Predictions of a model fitted to DFT (not calculations).

We ran ML-HSE06 hybrid DFT on zircon-type gadolinium vanadate and found that its high-frequency dielectric constant is 3.8.
When yttrium niobium oxide (YNb<sub>2</sub>O<sub>4</sub>) (Pc) is calculated with ML-r²SCANh, the high-frequency dielectric constant is 7.7.
When Ba<sub>3</sub>SrB<sub>8</sub>Pd<sub>4</sub>O<sub>24</sub> (P1) is calculated with ML-HSE06 hybrid DFT, the high-frequency dielectric constant is 4.2.
When lanthanum scandium sulfide (LaSc<sub>3</sub>S<sub>6</sub>) (P2<sub>1</sub>/m) is calculated with ML-HSE06 hybrid DFT, the high-frequency dielectric constant is 6.9.
When CoAt<sub>2</sub> (I-42d) is calculated with ML-HSE06 hybrid DFT, the high-frequency dielectric constant is 5.2.
When magnesium selenide (MgSe<sub>2</sub>) (Pa-3) is calculated with ML-r2SCAN meta-GGA, the r2SCAN-calculated ε<sub>inf</sub> is 6.4.
When thallium plutonium fluoride (Tl<sub>3</sub>PuF<sub>7</sub>) (Cm) is calculated with ML-r²SCAN+U and HSE06, the high-frequency dielectric constant is 3.0.
We ran ML-HSE06 hybrid DFT on magnesium cobalt oxide (Mg<sub>3</sub>Co<sub>2</sub>O<sub>7</sub>) (Cmc2<sub>1</sub>) and found that its high-frequency dielectric constant is 7.6.
We ran ML-r2SCAN meta-GGA on LiCa<sub>2</sub>Mg<sub>2</sub>AlN<sub>4</sub> (C2/m) and found that its r2SCAN-calculated ε<sub>inf</sub> is 5.0.
When LaMg6AsN4 (R-3c) is calculated with ML-HSE06 hybrid DFT, the high-frequency dielectric constant is 6.8.
When barium platinum oxide (Ba<sub>2</sub>Pt<sub>3</sub>O<sub>8</sub>) (C2/m) is calculated with ML-r2SCAN meta-GGA, the high-frequency dielectric constant is 5.5.
We ran ML-r²SCAN and r²SCAN+rVV10 on ordered Zn<sub>0.5</sub>Mg<sub>0.5</sub>Te (P-4m2) and found that its high-frequency dielectric constant is 6.2.